Ca4YInTe5O20 (P21) by ML-DFT-r2SCAN → hole mass 6.2 m_e
Mg2Zr4Ta5V5 (R3) by ML-DFT-r2SCAN → energy of formation 0.10 eV/atom